Estimated by a model fitted to DFT

Q: What does surrogate r²SCAN+rVV10 give for Pm-3m YbHg(100) on Fm-3m ZrB12(100)?
A: The work of separation is 2.99 J/m2.

Q: What does surrogate r²SCAN+rVV10 give for R-3m PtCoO2(0001) on Cmce Ga(100)?
A: The work of separation is 5.07 J/m2.

Q: What does surrogate r²SCAN+rVV10 give for cubic Ir(111)/cubic Laves phase YRh2(110)?
A: The work of separation is 4.3 J/m2.

Task: estimate the surrogate r²SCAN+rVV10 result for monoclinic Nb2O5(100)/monoclinic Ca3V2O8(100).
Answer: work of separation 1.04 J/m2

Task: estimate the surrogate r²SCAN+rVV10 result for P63/mmc La(0001) on C2/c MgGeO3(110) (remark: this method failed a lab check: work of separation).
Answer: work of separation 1.14 J/m2

Task: estimate the surrogate r²SCAN+rVV10 result for Cmcm ZrTe5(010) on Im-3m Nb(111).
Answer: work of separation 2.16 J/m2

Q: What does surrogate r²SCAN+rVV10 give for the interface between Cu(111) and andalusite-structured Al2SiO5(001) (remark: this method failed a lab check: a work of adhesion's change between two substrates)?
A: The work of separation is 0.79 J/m2.

Q: What does surrogate r²SCAN+rVV10 give for Cmc21 WP2(021) on I4/mcm TiSb2(101)?
A: The work of separation is 1.52 J/m2.